Estimated by a model fitted to DFT

Q: What does ML-HSE06 give for C on Si's site next to Sb on C's site in 4H-SiC?
A: The defect-pair binding energy for C_Si(0) + Sb_C(+2) → C_Si–Sb_C(+2) is 1.88 eV.

Task: estimate the ML-HSE06 result for the Ga_Al-N_O complex in corundum (Al2O3).
Answer: energy gain upon Ga_Al(0) + N_O(-1) → Ga_Al–N_O(-1) 0.24 eV

Q: What does ML-predicted HSE06 give for the nearest-neighbour configuration of a single Li interstitial and the C interstitial in β-Ga2O3?
A: The binding energy (positive if they attract) (between neutral defects) is 0.44 eV.

Q: What does ML-HSE06 give for F on the N sublattice and Y at a site normally held by Ga on neighbouring sites in wurtzite GaN (remark: shallow levels aren't counted)?
A: The +2/0 level relative to the VBM is 2.54 eV.

Q: What does estimated HSE06 give for Te at a site normally held by O and an extra Co atom between lattice sites side by side in monoclinic HfO2?
A: The charge-conserving binding energy for Te_O(+2) + Co_i(+2) → Te_O–Co_i(+4) is -0.43 eV.

Task: estimate the ML-predicted HSE06 result for Cd substituting for Si next to a C interstitial in low quartz (SiO2).
Answer: pair binding energy at total charge -2 0.67 eV

Q: What does ML-predicted HSE06 give for Ca on Zr's site next to a vacancy of Zr in monoclinic ZrO2?
A: The binding energy (positive if they attract) (Ca_Zr(-2) + v_Zr(-4) → Ca_Zr–v_Zr(-6)) is -1.05 eV.